Approximate values from a learned model for real and hypothetical materials (not simulated directly)

With ML-DFT (r2SCAN), we obtain for NiGa₃ (space group Pnma) a quasi-static Q_LSPR (−ε_1/ε_2) at 633 nm of 0.12.
Calculations on SrMgCu2Al (space group I-4m2) with ML-DFT (r2SCAN) yield a quasi-static Q_LSPR (−ε_1/ε_2) at 633 nm of 1.70.
Calculations on LuTi₃SnAu (space group P6₃/mcm) with ML-DFT (r2SCAN) yield a quasi-static Q_LSPR (−ε_1/ε_2) at 633 nm of 0.07.
Calculations on CaNiGeSi₂ (space group I4mm) with ML-DFT (r2SCAN) yield a quasi-static Q_LSPR (−ε_1/ε_2) at 633 nm of 0.03.
With ML-DFT (r2SCAN), we obtain for Hf₂IrSi (space group P2₁/m) a quasi-static Q_LSPR (−ε_1/ε_2) at 633 nm of 0.04.
Calculations on Y5Co2In4 (space group Pbam) with ML-DFT (r2SCAN) yield a quasi-static Q_LSPR (−ε_1/ε_2) at 633 nm of 0.00.
Calculations on Ag₃Ir₂ (space group I4/mmm) with ML-r2SCAN+rVV10 yield a quasi-static Q_LSPR (−ε_1/ε_2) at 633 nm of 0.56.
Calculations on ordered CuGe₀.₅Si₁.₅ (space group Imm2) with ML-DFT (r2SCAN) yield a quasi-static Q_LSPR (−ε_1/ε_2) at 633 nm of 0.06.
With ML-DFT (r2SCAN), we obtain for YbAu₃Al₇ (space group R-3c) a quasi-static Q_LSPR (−ε_1/ε_2) at 633 nm of 0.00.
Calculations on Ca2CuAg3 (space group Fmmm) with ML-DFT (r2SCAN) yield a quasi-static Q_LSPR (−ε_1/ε_2) at 633 nm of 0.85.
Calculations on LiFe₃Co₁₀Cu₃Ni₃ (space group Amm2) with ML-DFT (r2SCAN) yield a quasi-static Q_LSPR (−ε_1/ε_2) at 633 nm of 0.41.
Calculations on La2Ga19NiPd4 (space group P-3m1) with ML-DFT (r2SCAN) yield a quasi-static Q_LSPR (−ε_1/ε_2) at 633 nm of 0.38.
With ML-DFT (r2SCAN), we obtain for BaPdAuGe₂ (space group I-4m2) a quasi-static Q_LSPR (−ε_1/ε_2) at 633 nm of 0.16.
Calculations on Ni₅Pd₃Sb₂ (space group Cmcm) with ML-DFT (r2SCAN) yield a quasi-static Q_LSPR (−ε_1/ε_2) at 633 nm of 0.39.
With ML-DFT (r2SCAN), we obtain for Ca₃Au₁₄Bi (space group P3m1) a quasi-static Q_LSPR (−ε_1/ε_2) at 633 nm of 0.61.
With ML-DFT (r2SCAN), we obtain for Ca4PdZn (space group P4/mmm) a quasi-static Q_LSPR (−ε_1/ε_2) at 633 nm of 1.59.
With ML-DFT (r2SCAN), we obtain for AlBe3 (space group R-3m) a quasi-static Q_LSPR (−ε_1/ε_2) at 633 nm of 0.29.
Calculations on MnPd₃ (space group I4/mmm) with ML-DFT (r2SCAN) yield a quasi-static Q_LSPR (−ε_1/ε_2) at 633 nm of 0.16.
With ML-DFT (r2SCAN), we obtain for Ba2Ag5Al5 (space group Amm2) a quasi-static Q_LSPR (−ε_1/ε_2) at 633 nm of 0.10.
Calculations on YPt4Cu8 (space group I4/mmm) with ML-DFT (r2SCAN) yield a quasi-static Q_LSPR (−ε_1/ε_2) at 633 nm of 0.31.
Calculations on NiGaAl₄ (space group I4₁/amd) with ML-DFT (r2SCAN) yield a quasi-static Q_LSPR (−ε_1/ε_2) at 633 nm of 0.00.
With ML-DFT (r2SCAN), we obtain for Pr3Mg3In8Sn9 (space group P-62m) a quasi-static Q_LSPR (−ε_1/ε_2) at 633 nm of 0.62.
With ML-DFT (r2SCAN), we obtain for VCrCo (space group P4/nmm) a quasi-static Q_LSPR (−ε_1/ε_2) at 633 nm of 0.00.
With ML-r2SCAN+U, we obtain for MnTeN2 (space group R-3m) a quasi-static Q_LSPR (−ε_1/ε_2) at 633 nm of 0.22.
With ML-DFT (r2SCAN), we obtain for Cu₂Sb₄Ag (space group C2/m) a quasi-static Q_LSPR (−ε_1/ε_2) at 633 nm of 0.92.
Calculations on Ti5MnRu6 (space group Immm) with ML-DFT (r2SCAN) yield a quasi-static Q_LSPR (−ε_1/ε_2) at 633 nm of 0.00.
Calculations on Sr₁₂Mg₃Ti₉Mn₂₄Au₈ (space group Pmm2) with ML-DFT (r2SCAN) yield a quasi-static Q_LSPR (−ε_1/ε_2) at 633 nm of 0.09.
With ML-DFT (r2SCAN), we obtain for YAuSi (space group P-6m2) a quasi-static Q_LSPR (−ε_1/ε_2) at 633 nm of 0.45.
With ML-DFT (r2SCAN), we obtain for La₂YPt₃Sn₄ (space group P-4m2) a quasi-static Q_LSPR (−ε_1/ε_2) at 633 nm of 0.01.
With ML-DFT (r2SCAN), we obtain for Mg3Zr2Al13Fe4 (space group Pmma) a quasi-static Q_LSPR (−ε_1/ε_2) at 633 nm of 0.00.
Calculations on La₂Ta₃Al₇InGe₃Os₆ (space group P6₃mc) with ML-DFT (r2SCAN) yield a quasi-static Q_LSPR (−ε_1/ε_2) at 633 nm of 0.01.
With ML-DFT (r2SCAN), we obtain for BaCo2Ni7PdRh4 (space group R-3m) a quasi-static Q_LSPR (−ε_1/ε_2) at 633 nm of 0.36.